Machine-learning estimates, not calculations

Pt (111)/Ta2B (211) by ML-predicted r2SCAN+rVV10 → work of separation (WoS) 5.56 J/m2
FePt (100)/Ba2ZnBi2 (011) by ML-predicted r2SCAN+rVV10 (remark: this method failed a lab check: work of separation) → work of separation (WoS) 1.98 J/m2